Within ML-r²SCAN+rVV10 on a learned potential's paths, Se interstitial migration in Y₃TmSe₆ (P2₁/m) (path: the easiest) is found to have a migration barrier of 0.4 eV. Within ML-r²SCAN+rVV10, In(101) on B-ended VB2(0001) (aluminium diboride structure) (remark: this method failed a lab check) is found to have a work of separation of 1.9 J/m². Within ML-r²SCAN with HSE06's shift, amorphous La51Co38Zr7Si4 oxide (remark: a learned potential made the glass; this method failed a lab check) is found to have a predicted Tauc gap of 4.2 eV. Within ML-r²SCAN, CoNi (P-3m1) is found to have a formation energy of 0.0 eV/atom. Within ML-HSE06, Cd₃TeS₂ (Cmc2₁) is found to have a formation energy of -0.7 eV/atom. Within ML-r²SCAN, Na₂CuN₄O₁₂ (P2₁/c) is found to have a shear modulus of 9 GPa. Within ML-HSE06, F on the O site in Zn₂SrO₃ (Immm) (remark: further charges may be stable) is found to have a transition level above valence band (+1/0) of 3.0 eV. Within ML-r²SCAN+rVV10, Hf/Ho site exchange in Bi₅HfHo₃ (P6₃/mcm) (charge: 0) is found to have an energy to exchange two nearby atoms of 1.1 eV.